Machine-learning estimates for real and hypothetical materials (not calculations)

[ML-r²SCAN+rVV10] amorphous Si30.3Al8.1O39.4N22.2 (remark: a learned potential made the glass): Young's modulus E = 142 GPa